Approximate values from a learned model (not calculations)

[an ML model of a dielectric-dependent hybrid + SOC] LaGaO₃/Sr₀.₅Pb₀.₅TiO₃ heterojunction, coherently strained to (001)-oriented NaNbO₃ (remark: this method failed a lab check): electron barrier from the first layer into the second = -2.13 eV
[an ML model of a dielectric-dependent hybrid + SOC] β-Al0.25In0.5Ga1.25O3/β-Al0.5In0.5GaO3 on β-AlGaO3(−201) (remark: this method failed a lab check): electron barrier from the first layer into the second = 0.15 eV
[an ML model of a dielectric-dependent hybrid + SOC] BaZrO₃/Sr₀.₅Pb₀.₅Zr₀.₇₅Sn₀.₂₅O₃ heterojunction, coherently strained to (001)-oriented PbSnO₃ (remark: this method failed a lab check): electron barrier from the first layer into the second = 0.20 eV
[an ML model of a dielectric-dependent hybrid + SOC] β-Al₀.₂₅In₀.₂₅Ga₁.₅O₃/β-(In₀.₁₂₅Ga₀.₈₇₅)₂O₃ heterojunction, coherently strained to (010)-oriented β-Al₀.₅In₀.₂₅Ga₁.₂₅O₃ (remark: this method failed a lab check): electron barrier from the first layer into the second = -0.22 eV
[an ML model of a dielectric-dependent hybrid + SOC] KTa₀.₂₅Nb₀.₇₅O₃/Ba₀.₅Ca₀.₅Sn₀.₇₅Ti₀.₂₅O₃ heterojunction, coherently strained to (001)-oriented GdScO₃ (remark: this method failed a lab check): electron barrier from the first layer into the second = 1.64 eV
[an ML model of a dielectric-dependent hybrid + SOC] PbHfO₃/KTa₀.₅Nb₀.₅O₃ heterojunction, coherently strained to (001)-oriented Ba₀.₅Ca₀.₅Sn₀.₇₅Ti₀.₂₅O₃ (remark: this method failed a lab check): electron barrier from the first layer into the second = -0.76 eV
[an ML model of a dielectric-dependent hybrid + SOC] Ba0.5Pb0.5TiO3/NaTa0.5Sb0.5O3 on GdScO3(001) (remark: this method failed a lab check): electron barrier from the first layer into the second = 0.95 eV
[an ML model of a dielectric-dependent hybrid + SOC] β-Al₁.₂₅In₀.₅Ga₀.₂₅O₃/β-(Al₀.₃₇₅Ga₀.₆₂₅)₂O₃ heterojunction, coherently strained to (010)-oriented β-Al₀.₅In₀.₂₅Ga₁.₂₅O₃ (remark: this method failed a lab check): electron barrier from the first layer into the second = 0.34 eV